Estimated by a model fitted to DFT

compound, symmetry, system, functional, result
4H-SiC, P63mc, F on C's site next to interstitial Li, ML-predicted HSE06, binding energy of the complex (isolated defects minus complex) for neutral defects 2.32 eV
elemental silicon, -, substitutional lutetium complexed with manganese at an interstitial site, estimated HSE06, binding energy of the complex (isolated defects minus complex) for (Lu(Si)-Mnᵢ)[0] from Lu(Si)[-] + Mnᵢ[+] 0.96 eV